Formula & Functional & Remark & n-type Schottky barrier height [eV] \\
\hline
V2AlC on c-BN(110) & ML-r2SCAN with HSE06 band edges & this method failed a lab check & 3.11 \\
Ru on ZnO(000-1) & ML-r2SCAN with HSE06 band edges & this method failed a lab check & 0.09 \\